Crystal & Theory & Remark & Result \\
\hline
amorphous Te$_{0.42}$Se$_{0.38}$As$_{0.2}$ & ML-r2SCAN+D3 & a learned potential made the glass & predicted gap without tail states 1.13 eV \\
amorphous Si$_{0.86}$Y$_{0.14}$O$_{x}$ & ML-HSE06 hybrid DFT & a learned potential made the glass & predicted gap with tail states 6.06 eV \\
amorphous Sb$_{0.37}$Se$_{0.32}$Te$_{0.31}$ & ML-r2SCAN+D3 & a learned potential made the glass & predicted gap without tail states 1.13 eV \\
amorphous La$_{0.45}$Al$_{0.42}$Si$_{0.13}$O$_{1.56}$ & ML-HSE06 hybrid DFT & a learned potential made the glass & predicted gap with tail states 5.32 eV \\